Estimated by a model fitted to DFT

[estimated HSE06] wurtzite GaN, Fe on Ga's site next to interstitial Mn: complex binding energy for total charge -1 = 0.88 eV
[ML-estimated HSE06] polar orthorhombic HfO2, Lu occupying one Hf site directly beside the Cd-on-Hf substitution: binding energy of the -3 complex = -0.26 eV
[ML-estimated HSE06] diamond cubic Si in Fd-3m, Bi_Si-K_Si complex: neutral binding energy = 1.6 eV